* NiAl3SiN5 (space group P-421m), Al on Si's site, in the growth that favours it most: ML-r2SCAN with HSE06 band edges (remark: further charges may be stable) E_form (E_F at midgap) 0.3 eV
* HgCd2Te2Se (space group Cmc21), K on Hg's site, in the growth that favours it most: ML-r2SCAN+rVV10 with HSE06 band edges (remark: further charges may be stable) E_form (E_F at midgap) 1.4 eV
* AgAl3As2Se2 (space group P-4m2), Ca on Ag's site, in the growth that favours it most: ML-r2SCAN with HSE06 band edges (remark: further charges may be stable) E_form (E_F at midgap) 1.5 eV
* CoSe (space group F4̄3m), sodium interstitial (Naᵢ): an ML model of the study of a defect (r2SCAN, against HSE06's band edges) (remark: further charges may be stable) ΔE_f of the defect at midgap under optimal growth conditions for its formation 1.3 eV
* SrAl2O4 (space group P63), V on Sr's site, in the growth that favours it most: ML-r2SCAN with HSE06 band edges (remark: further charges may be stable) E_form (E_F at midgap) 1.7 eV
* Ba₂V₂O₇ (space group C2/m), chlorine at the oxygen position (Cl_{O}), at the allowed chemical potentials that minimize its formation energy: ML-r2SCAN with HSE06 band edges (remark: further charges may be stable) E_form (E_F at midgap) 1.0 eV
* ZrOSe (space group P42/nnm), O vacancy, in the growth that favours it most: ML-r2SCAN with HSE06 band edges (remark: further charges may be stable) E_form (E_F at midgap) 0.5 eV
* GaTe (space group P6₃/mmc), antimony at the tellurium position (Sb_{Te}), at the allowed chemical potentials that minimize its formation energy: ML-r2SCAN+rVV10 with HSE06 band edges (remark: further charges may be stable) E_form (E_F at midgap) 0.3 eV
* Mn₂CdSnSe₄ (space group I4̄2m), cadmium on the manganese site (Cd_{Mn}), at the allowed chemical potentials that minimize its formation energy: ML-r2SCAN with HSE06 band edges (remark: further charges may be stable) E_form (E_F at midgap) 0.0 eV
* Cs3KTh2Se6 (space group C2/m), Ga on Cs's site, in the growth that favours it most: ML-r2SCAN+rVV10 with HSE06 band edges (remark: further charges may be stable) E_form (E_F at midgap) 1.5 eV
* SrMgBe₄As₄ (space group P3̄m1), platinum at the beryllium position (Pt_{Be}), at the allowed chemical potentials that minimize its formation energy: ML-r2SCAN with HSE06 band edges (remark: further charges may be stable) E_form (E_F at midgap) 1.6 eV
* Sr₂PuV₃O₁₁ (space group P1̄), strontium on the plutonium site (Sr_{Pu}), at the allowed chemical potentials that minimize its formation energy: ML-r2SCAN with HSE06 band edges (remark: further charges may be stable) E_form (E_F at midgap) 1.6 eV
* C₅H₅O₃N (space group P1̄), missing oxygen atom (V_{O}), at the allowed chemical potentials that minimize its formation energy: ML-r2SCAN with HSE06 band edges (remark: further charges may be stable) E_form (E_F at midgap) 1.0 eV
* Ba₂ZnB₂S₆ (space group C2/m), aluminum at the barium position (Al_{Ba}), at the allowed chemical potentials that minimize its formation energy: ML-r2SCAN+rVV10 with HSE06 band edges (remark: further charges may be stable) E_form (E_F at midgap) 2.0 eV
* Bi₄As₂S₃ (space group P3̄m1), magnesium interstitial (Mgᵢ): an ML model of the study of a defect (r2SCAN+rVV10, against HSE06's band edges) (remark: further charges may be stable) ΔE_f of the defect at midgap under optimal growth conditions for its formation -0.1 eV
* BaSn₂O₃ (space group C2/c), nitrogen at the tin position (N_{Sn}), at the allowed chemical potentials that minimize its formation energy: ML-r2SCAN with HSE06 band edges (remark: further charges may be stable) E_form (E_F at midgap) 3.2 eV
* BaLaDy3ZnCl2O7 (space group P-1), O vacancy, in the growth that favours it most: ML-r2SCAN with HSE06 band edges (remark: further charges may be stable) E_form (E_F at midgap) 1.2 eV
* Li₂MgAlN₂ (space group Pbca), hydrogen interstitial (Hᵢ), at the allowed chemical potentials that minimize its formation energy: ML-r2SCAN with HSE06 band edges (remark: further charges may be stable) E_form (E_F at midgap) 1.2 eV
* Na2PtSe2 (space group Cmc21), Cl on Se's site, in the growth that favours it most: ML-r2SCAN with HSE06 band edges (remark: further charges may be stable) E_form (E_F at midgap) 1.9 eV
* MgAl₂O₄ (space group Pnma), chlorine at the oxygen position (Cl_{O}), at the allowed chemical potentials that minimize its formation energy: ML-r2SCAN with HSE06 band edges (remark: further charges may be stable) E_form (E_F at midgap) 2.7 eV
* Ag₂BeSiSe₄ (space group I4̄2m), missing beryllium atom (V_{Be}), at the allowed chemical potentials that minimize its formation energy: ML-r2SCAN with HSE06 band edges (remark: further charges may be stable) E_form (E_F at midgap) -0.1 eV
* PmScSiO₅ (space group P2₁2₁2₁), missing scandium atom (V_{Sc}), at the allowed chemical potentials that minimize its formation energy: ML-r2SCAN with HSE06 band edges (remark: further charges may be stable) E_form (E_F at midgap) 1.2 eV
* BeIn₄As₄S (space group R3m), beryllium on the indium site (Be_{In}), at the allowed chemical potentials that minimize its formation energy: ML-r2SCAN+rVV10 with HSE06 band edges (remark: further charges may be stable) E_form (E_F at midgap) 0.3 eV
* MgV2O6 (space group C2/m), Mg vacancy, in the growth that favours it most: ML-r2SCAN with HSE06 band edges (remark: further charges may be stable) E_form (E_F at midgap) 2.5 eV